# Learned estimates of DFT results for materials that may not exist

Task: estimate the ML-r2SCAN with HSE06 band edges result for interstitial Nb in LaNbO4 (Cmcm) (in the growth that favours it most) (remark: further charges may be stable).
Answer: formation energy with Fermi level at valence band top (charge +1) -0.85 eV

Task: estimate the ML-r2SCAN with HSE06 band edges result for $\mathrm{Li_{Be}}$ in LiBeP (P2$_{1}$/c, no. 14) (in the growth limit that most favours this defect) (remark: further charges may be stable).
Answer: formation energy with Fermi level at valence band top (charge +1) 1.36 eV

Task: estimate the ML-r2SCAN with HSE06 band edges result for $\mathrm{Ge_{Ti}}$ in benitoite-type BaTiGe$_{3}$O$_{9}$ (in the growth limit that most favours this defect) (remark: further charges may be stable).
Answer: formation energy with Fermi level at valence band top (charge +1) -0.91 eV

Q: What does ML-r2SCAN+rVV10 with HSE06 band edges give for Se vacancy in CdSbSe (C2) (in the growth that favours it most) (remark: further charges may be stable)?
A: The formation energy with Fermi level at valence band top (charge +1) is 1.39 eV.

Q: What does ML-r2SCAN with HSE06 band edges give for $\mathrm{Sc_{i}}$ in ScTaO$_{4}$ (P2/c, no. 13) (in the growth limit that most favours this defect) (remark: further charges may be stable)?
A: The formation energy with Fermi level at valence band top (charge +1) is -0.25 eV.

Task: estimate the ML-r2SCAN with HSE06 band edges result for $\mathrm{N_{O}}$ in NaK$_{3}$SiO$_{4}$ (I4$_{1}$/a, no. 88) (in the growth limit that most favours this defect) (remark: further charges may be stable).
Answer: formation energy with Fermi level at valence band top (charge +1) 0.38 eV

Task: estimate the ML-r2SCAN+rVV10 with HSE06 band edges result for $\mathrm{F_{S}}$ in TiSnS$_{3}$ (Pnma, no. 62) (in the growth limit that most favours this defect) (remark: further charges may be stable).
Answer: formation energy with Fermi level at valence band top (charge +1) -0.10 eV

Q: What does ML-r2SCAN with HSE06 band edges give for $\mathrm{O_{i}}$ in RaP$_{2}$O$_{6}$ (C2/c, no. 15) (in the growth limit that most favours this defect) (remark: further charges may be stable)?
A: The formation energy with Fermi level at valence band top (charge +1) is 1.91 eV.